ML estimates for possibly hypothetical materials.

Task: estimate the ML-r2SCAN+rVV10 with HSE06 band edges result for the CuScO2(11-20)/Ge(110) interface, fit 3.
Answer: barrier height for holes going from CuScO2 to Ge -1.78 eV

Q: What does ML-r2SCAN with HSE06's shift give for amorphous Sr41B28Al24Sb7 oxide (remark: a learned potential made the glass; this method failed a lab check)?
A: The predicted optical band gap E_g from the Tauc plot is 5.03 eV.

Q: What does ML-r²SCAN give for a neutral Pt vacancy in TaPt9Y2 (P4/mmm) (Pt-rich)?
A: The ΔE_f is 1.24 eV.

Task: estimate the ML-r²SCAN result for Mg2Ti6Al11Zn2Ag6 (Cmc21).
Answer: predicted band gap 0.00 eV

Q: What does ML-GGA-PBEsol give for the trigonal Ba5F4P2(01-13) surface (No. 156)?
A: The surface energy per unit area is 0.43 J m⁻².

Q: What does ML-r²SCAN give for rhombohedral Al3VZr4 (No. 166)?
A: The Drude plasma frequency is 1.99 eV.

Task: estimate the ML-r2SCAN+rVV10 with HSE06 band edges result for the MgTiO3(0001) (ilmenite structure)–Y(0001) interface.
Answer: Φ_Bn 0.54 eV

Task: estimate the ML-r²SCAN result for the (101) face of orthorhombic hafnium germanate (HfGeO4) (No. 65).
Answer: ionization potential 7.52 eV

Task: estimate the ML-r²SCAN result for Ba5Ta3Nb3Zn5O26 (P-3).
Answer: average LTC at 300 K excluding isotope scattering, from r2SCAN Boltzmann transport calculations 1.95 W/(m·K)

Task: estimate the ML-HSE result for trigonal lithium scandium double tungstate (LiScW2O8) (No. 164).
Answer: predicted band gap 5.73 eV

Task: estimate the ML-r2SCAN+rVV10 result for triclinic BiHK4 (No. 2).
Answer: hole mass 4.2 m₀

Task: estimate the ML-r2SCAN+rVV10 result for monoclinic Cl4O2Rb2U (No. 12).
Answer: hole mass 4.7 m₀